Surrogate-model predictions

| Formula | System | Theory | E_B (neutral) [eV] |
|---|---|---|---|
| baddeleyite-type HfO2 | nearest-neighbour configuration of the Lu-on-Hf substitution and one Na atom in place of a host Hf atom | ML-HSE06 | 0.88 |